Estimates, from a fitted model

For each compound: ML-estimated coefficient of linear thermal expansion [10⁻⁶/K]; ML-estimated average volume per atom [Å³]; ML-estimated bulk modulus [GPa]; ML-estimated thermal conductivity [W/(m K)]; ML-estimated hardness [GPa]
TbMn intermetallic: 13.6 22.2 55 4.97 2.0
Pd0.1V0.9 intermetallic: 9.1 13.90 180 21.9 5.3
Ca7TbCdB3O14: 8.7 12.84 100 1.84 6.5
Pd0.46Ir0.54 intermetallic: 8.5 14.30 270 101 1.3
Ca2Ga10S17 (calcium gallium sulfide): 9.7 21.9 45 1.31 3.8
RbSiPO5: 14.1 13.60 69 2.27 5.6
Hg2.97Ba0.03SO6: 15.1 14.62 64 1.58 2.0
FeSiS3: 12.4 19.03 42 2.99 3.1
I2O7: 28.8 14.39 28 5.6 3.0
LuAg0.9H0.1O2: 5.7 14.83 120 3.70 5.7
Cu0.72Mg0.28 intermetallic: 18.2 13.79 100 141 4.4
Mo1.97V0.03C (molybdenum vanadium carbide) [Pbcn, no. 60]: 6.4 12.27 310 22.8 13
Ti3SnO8 (titanium tin oxide): 6.9 10.76 210 7.2 9
Cr2GeOs: 9.0 12.83 210 11.0 9
Sm5Re2O12: 7.8 13.66 160 2.65 9
Y2CTe: 10.3 22.6 90 7.1 5.1
Co2Ir2O7: 6.9 10.37 230 18.8 12
Y3.84Mn0.16Be33Pt16 intermetallic [I-43d, no. 220]: 10.4 11.54 180 17.9 12
SmY5Ga3Cu13 intermetallic: 15.6 17.15 90 15.9 5.4
KBiTe2 (potassium bismuth telluride): 22.7 36.3 28 0.78 0.73
ErCdAsO [P4/nmm, no. 129]: 12.9 18.53 90 2.40 4.3
Hf0.28Ta0.72C0.94 (hafnium tantalum carbide): 7.1 11.33 310 38.8 20
Co0.04Cd0.96O (cobalt cadmium oxide): 13.3 13.07 150 5.6 4.0
Cr2RuAlC2 (chromium ruthenium aluminum carbide) [P63/mmc, no. 194]: 9.2 10.74 210 10.9 7.4
YbMo6O8 (ytterbium molybdenum oxide) [R-3, no. 148]: 9.0 12.17 170 3.67 11
Na0.6Rb1.4S (sodium rubidium sulfide): 31.3 31.3 21 1.15 0.68
Sn0.86Cd0.14Te (tin cadmium telluride): 20.6 31.4 39 1.67 0.66
AlPd5 intermetallic: 11.9 14.54 180 55 3.1
KCs2Te6: 31.6 41.5 14 0.501 1.0
Y2Si3C2: 8.8 15.94 120 18.8 7.0
Ca2MgGe2O7: 8.7 13.57 90 2.35 5.2
LiBiI6 (lithium bismuth iodide): 33.7 39.0 12 0.413 0.67